Surrogate-model predictions for real and hypothetical materials (not calculations)

Within ML-DFT-r2SCAN, NbPtTa6 (#66) is found to have a plasma frequency of 4.70 eV.

Ni2Pt3Au2 (I4/mmm) was studied in ML-DFT-r2SCAN, where its formation enthalpy equals -0.04 eV per atom.

Ge5OsTe2 (#71) was studied in ML-r2SCAN+rVV10, where its estimated E_gap equals 0.00 eV.

Within ML-DFT-r2SCAN, Fe43B38Zr19 glass (remark: a learned potential made the glass) is found to have a per-atom formation energy of -0.18 eV per atom.